Machine-learning estimates, not calculations

According to ML-predicted r²SCAN+rVV10, titanium(10-11) grown on NiMnSb(110) has a work of separation W<sub>sep</sub> of 3.58 J/m².
According to ML-predicted r²SCAN+rVV10, Pt<sub>3</sub>Si(110) grown on SrCaSi(001) (remark: this method failed a lab check: work of separation) has a work of separation W<sub>sep</sub> of 2.59 J/m².
According to ML-predicted r²SCAN+rVV10, Pm-3m TaIr3(100) on P4/n SrBr2(001) (remark: this method failed a lab check: work of separation) has a work of separation W<sub>sep</sub> of 0.92 J/m².
According to ML-predicted r²SCAN+rVV10, Pnma Nb2C(201) on P-3m1 SrMg2N2(0001) (remark: this method failed a lab check: work of separation) has a work of separation W<sub>sep</sub> of 2.6 J/m².
At the ML-predicted r²SCAN+rVV10 level, potassium(110) on top of magnesium tungstate (−111) (remark: this method failed a lab check: a work of adhesion's change between two substrates) shows a work of separation W<sub>sep</sub> of 0.73 J/m².
According to ML-predicted r²SCAN+rVV10, diyttrium carbide (0001) grown on rubidium oxide (111) (remark: this method failed a lab check: work of separation) has a work of separation W<sub>sep</sub> of 0.3 J/m².
According to ML-predicted r²SCAN+rVV10, RuAl(110) on Zr-ended CaZrO3(010) (orthorhombic perovskite structure) (remark: this method failed a lab check: a work of adhesion's change between two substrates) has a work of separation W<sub>sep</sub> of 1.65 J/m².
According to ML-predicted r²SCAN+rVV10, scandium antimonide (100) grown on bismuth indate (110) (remark: this method failed a lab check: work of separation) has a work of separation W<sub>sep</sub> of 0.99 J/m².
At the ML-predicted r²SCAN+rVV10 level, hexagonal niobium nitride (10-12) grown on YCuO<sub>2</sub>(11-20) (remark: this method failed a lab check: work of separation) shows a work of separation W<sub>sep</sub> of 2.28 J/m².
According to ML-predicted r²SCAN+rVV10, copper germanide (100) grown on Pt<sub>2</sub>B(0001) has a work of separation W<sub>sep</sub> of 3.32 J/m².
According to ML-predicted r²SCAN+rVV10, Ru<sub>2</sub>B<sub>3</sub>(10-12) grown on calcium(111) has a work of separation W<sub>sep</sub> of 2.87 J/m².
At the ML-predicted r²SCAN+rVV10 level, hafnium disilicide (021) grown on indium monoselenide (0001) [P6<sub>3</sub>/mmc] (remark: this method failed a lab check: work of separation) shows a work of separation W<sub>sep</sub> of 0.29 J/m².